## amorphous Al22As8Se70
ML-r²SCAN+rVV10 results
remark: a learned potential made the glass
formation energy: -0.4 eV/atom

## MnSe [F-43m]
ML-r2SCAN results
mean linear thermal expansion at 300 K: 3 ppm/K